Estimated by a model fitted to DFT

{"formula": "Fm-3m ZrB₁₂(110) on a Fd-3m Si(110) substrate", "xc": "surrogate r²SCAN+rVV10", "remark": "this method failed a lab check: work of separation", "work of separation [J m⁻²]": 3.9}
{"formula": "Fm-3m Cs2SnCl6(100) on I41/a CaZnF4(001)", "xc": "surrogate r²SCAN+rVV10", "work of separation [J m⁻²]": 0.2}
{"formula": "P4₁2₁2 SiO₂(001) on a Pbca HfO₂(001) substrate", "xc": "surrogate r²SCAN+rVV10", "work of separation [J m⁻²]": 3.1}
{"formula": "R-3m B₆O(0001) on an I4/mmm BaO₂(001) substrate", "xc": "surrogate r²SCAN+rVV10", "work of separation [J m⁻²]": 2.4}
{"formula": "Pm-3n Mo₃Ge(100) on a Pm-3m LaMg(100) substrate", "xc": "surrogate r²SCAN+rVV10", "work of separation [J m⁻²]": 2.8}
{"formula": "I4/m Ti5Se4(110) on P63/mmc ScTe(10-11)", "xc": "surrogate r²SCAN+rVV10", "work of separation [J m⁻²]": 0.9}
{"formula": "Pm-3m TmMg(110) on a Fm-3m ScSe(100) substrate", "xc": "surrogate r²SCAN+rVV10", "work of separation [J m⁻²]": 1.5}
{"formula": "Cmcm YGe3(021) on Pm-3m TlBr(110)", "xc": "surrogate r²SCAN+rVV10", "remark": "this method failed a lab check: work of separation", "work of separation [J m⁻²]": 0.6}